Estimated by a model fitted to DFT

Crystal	Space group	Case	Theory	Remark	Result
Hf0.5Zr0.5O2 in hafnia's polar orthorhombic form, with Hf and Zr in alternate (001) planes	-	B on Zr's site next to a vacancy of O	ML-estimated HSE06	shallow levels aren't counted	-3/-4 level, VBM-referenced 5.3 eV
rutile GeO2	P42/mnm	Cd on Ge's site next to Sr on Ge's site	ML-estimated HSE06	shallow levels aren't counted	transition level above valence band (-3/-4) 2.62 eV
rhombohedral LaAlO3	-	complex of indium substituting for lanthanum and silicon in place of one aluminum atom	ML-predicted HSE06	shallow levels aren't counted	thermodynamic charge transition level (+2/+1) from the valence band 0.02 eV
β-Ga2O3	-	single La atom replacing Ga with substitutional Sc on the Ga site as its nearest neighbour	surrogate HSE06	shallow levels aren't counted	transition level for +1/0 relative to the VBM 0.58 eV